Read every value below as a machine-learned estimate of what the stated method would give, not as a calculation or measurement. Some random noise has been added.

In ML-predicted r2SCAN, the solute segregation energy (energy with the dopant at its preferred interface site less that with it in the semiconductor) associated with the Ru (hcp)/Ge(110) heterointerface hosting interstitial titanium (remark: an idealized interface) is about -3.06 eV.
For reference, the ML-predicted HSE06 binding energy (positive if they attract) (between neutral defects) for the Au<sub>Si</sub>–Cu<sub>Si</sub> center in Si is 0.97 eV.
Next is the sulfur-on-Si substitution located at the Si(110)/RuO2 boundary (remark: an idealized interface), where ML-predicted r2SCAN puts the bulk-to-interface segregation energy at -2.6 eV.
The ML-predicted HSE06 value of the incremental interstitial binding energy for a vacancy whose nearest neighbours include four Sn in diamond cubic silicon after capturing interstitial fluorine (remark: all defects neutral) is 1.5 eV.
Next is sulfur at an interstitial site at the interface of Mo3Si on Ge(110) (remark: an idealized interface), where ML-predicted r2SCAN puts the interface segregation energy (lowest-energy interface site minus semiconductor bulk site) at -2.5 eV.
With ML-predicted HSE06, the binding energy (neutral pair from neutral constituents, energy released on pairing) for H(O)–Clᵢ in bixbyite In₂O₃ (#206) is 3.52 eV.
The ML-predicted r2SCAN number for the interfacial dopant segregation energy of beryllium on the Si sublattice at the plane of contact between YSb (rock salt) and Si(001) (remark: an idealized interface) is -1.0 eV.
The value we adopt for the ML-predicted r2SCAN segregation energy of interstitial sodium in the interfacial region of C49-TiSi2/Ge(001) (remark: an idealized interface) is -1.3 eV.
The ML-predicted HSE06 prediction for the E_bind (neutral pair from neutral constituents, positive if bound) of the Cu–vacancy complex (Cuᵢ–V_B) in cubic boron monoarsenide is 4.0 eV.
In ML-predicted HSE06, the overall cluster binding energy (all species neutral, positive when more stable than the fully separated parts) associated with the dopant-decorated vacancy BiSeV in diamond cubic Si is 5.2 eV.
ML-predicted r2SCAN | Y(0001) on tetragonal zirconia-structured ZrO2(001) with 2.8 atoms/nm² of carbon between them (remark: not checked against measurements) | separation energy per unit area (after relaxation, impurity kept on the side that minimizes the energy) | 1.79 J/m^2
The value we adopt for the ML-predicted r2SCAN separation energy per unit area (after relaxation, impurity kept on the side that minimizes the energy) of the Sn(100)/LaGaO3(120) boundary decorated with 10.8 atoms of sulfur per square nanometre (remark: not checked against measurements) is about 0.31 J/m^2.
Method: ML-predicted r2SCAN; property: bulk-to-interface transfer energy (dopant energy at the best interface site minus that in the semiconductor); structure: a-Zr0.9Y0.1O1.95 on Si(001) with the fluorine interstitial at the interface (remark: an idealized interface; a learned potential made the glass); value: -2.81 eV.
For reference, the ML-predicted HSE06 complex binding energy (> 0 is attractive) for neutral defects for a substitutional Zr impurity at the Ti site paired with a substitutional Cl impurity at the O site (ZrTi–ClO) in anatase TiO2 (I41/amd, tetragonal) is about 1.3 eV.
The dopant segregation energy (positive if the dopant prefers the semiconductor interior to every interface site) for Zr2Si on Si(111) with a single bismuth atom replacing Si at the interface (remark: an idealized interface), according to ML-predicted r2SCAN, is -0.8 eV.
We consider a single chromium interstitial located at the SiGe(110)/Ni boundary (remark: an idealized interface), for which the ML-predicted r2SCAN interface segregation energy (referenced to the dopant inside the semiconductor, negative if the best interface site attracts it) is -1.7 eV.
